Machine-learning estimates, not calculations

At the ML-estimated HSE06 level, Te substituting for O paired with one Ni atom in an interstitial position at nearest-neighbour distance in polar orthorhombic HfO2 (space group Pca21) shows a binding energy of the complex formed via Te_O(+4) + Ni_i(+4) → Te_O–Ni_i(+8) of -1.89 eV. At the estimated HSE06 level, Mg on Si's site next to Zr on C's site in 4H-SiC (remark: shallow levels aren't counted) shows a transition level above valence band (-1/-2) of 2.87 eV.